Approximate values from a learned model for materials that may not exist (not simulated directly)

ML-DFT-r2SCAN predicts that U2Pd2Sn [P4/mbm] has a formation energy from the elements of -0.5 eV per atom.
ML-DFT-r2SCAN gives WNi4 on O-terminated diamond(111) an interface energy of -2.3 J m-2.